H₁₈C₅I₂N₁₅O₄ [R3̄] by ML-r²SCAN+rVV10 -> hole mass 11.7 m_e
HfNb₈ [C2/m], Hf/Nb site exchange, charge: 0 by ML-r2SCAN meta-GGA -> energy to exchange two nearby atoms -0.18 eV
CoSn₂Ge [Cmce] by ML-DFT (PBEsol) -> bulk modulus 90 GPa
O₆CuAl₅ [Cmmm] by ML-r2SCAN meta-GGA -> formation energy -2.67 eV/atom
glassy Si-Al-O-N (cation ratio Si:Al = 86:14, N/(N+O) = 0.42) by ML-r2SCAN meta-GGA (remark: a learned potential made the glass) -> static dielectric constant 6.32
glassy Hf-Mg-O-N (cation ratio Hf:Mg = 54:46, N/(N+O) = 0.13) by ML-r2SCAN meta-GGA (remark: a learned potential made the glass) -> static dielectric constant 16.7
NbN(100)/monolayer MoSi₂N₄ junction by ML-r²SCAN+rVV10 with HSE06 band edges (remark: this method failed a lab check) -> electron barrier -0.15 eV
CoSi/β-Ga₂O₃(100) stack by ML-r2SCAN meta-GGA -> interface energy 1.67 J/m²
ScAuGa [P2₁3] by ML-r²SCAN+rVV10 -> formation energy -0.73 eV/atom
Cu host with O solute at T = 750 K by ML-r2SCAN meta-GGA -> free energy of segregation to grain boundaries -0.81 eV
Li₆NI₃ [Fm3̄m] by ML-r²SCAN, quasi-harmonic to first order -> mean linear thermal expansion at 300 K by r2SCAN 29.0 10⁻⁶/K
body-centered tetragonal In, dilute limit of Fe doping by ML-r2SCAN meta-GGA -> heat of solution from its element 1.42 eV
Ti₂Ag₃Al [P6₃/mmc], (112̄2) surface plane by ML-r2SCAN meta-GGA -> work function 4.12 eV
Na₂O₃ [Fdd2] by ML-HSE06 hybrid DFT -> predicted band gap 2.53 eV
LiGa2SnO3N [Pmn21] by an ML model of a calculation of effective masses (r²SCAN on HSE06's structure, without spin-orbit coupling) -> mean hole mass 1.66 mₑ
ZnS₀.₂₅Se₀.₄₃₇₅Te₀.₃₁₂₅/AlAs₀.₆₈₇₅Sb₀.₃₁₂₅ heterojunction on a (001) GaAs substrate by ML-HSE06+SOC (remark: this method failed a lab check) -> hole barrier from the first layer into the second -0.61 eV